Approximate values from a learned model:

[ML-r2SCAN] Ti in the Ta matrix (T = 600 K): ΔG_seg (bulk → GB) = -0.41 eV
[ML-r2SCAN with HSE06 band edges] Ru/c-BN(110) interface (remark: this method failed a lab check): n-type SBH = 3.19 eV
[ML-r2SCAN] Mo2Ag6Se7ClF3 (P3m1) (remark: without LO-TO splitting): highest optical phonon frequency at Γ = 464 cm⁻¹
[ML-HSE06 + SOC] GaAsP (P content 25%)/AlPSb (Sb content 18.75%) heterojunction, (001) orientation, at the in-plane lattice constant of GaAs (remark: this method failed a lab check): VBM of GaAs0.75P0.25 relative to AlP0.8125Sb0.1875 = 0.39 eV
[ML-r2SCAN+U] cubic Mn3B7O13Br boracite: CBM effective mass = 2.57 mₑ
[ML-r2SCAN] W3TiCs2O12 (R-3m): CBM effective mass = 1.37 mₑ
[ML-r2SCAN+rVV10] amorphous Fe77Pt23 at 2.382 g/cm³ (remark: a learned potential made the glass): E_form = 0.05 eV atom⁻¹
[ML-r2SCAN+rVV10] AlNiTe4 (Pm): intraband plasma frequency = 2.87 eV
[ML-HSE06 + SOC] GaAs/ZnSTe (Te content 18.75%) heterojunction, (001) orientation, at the in-plane lattice constant of MgS0.6875Se0.3125 (remark: this method failed a lab check): VBM of GaAs relative to ZnS0.8125Te0.1875 = 0.79 eV
[ML-r2SCAN] Zn2Na3P5O16 (P2/c): hole mass = 8.3 mₑ
[ML-r2SCAN] Sr2Sn2Ge2Ru5 (P3m1): predicted energy gap = 0.00 eV
[ML-r2SCAN+rVV10] L10 MnPt(101)/hexagonal Ti2AlC(0001) (remark: this method failed a lab check): work of separation = 4.62 J/m2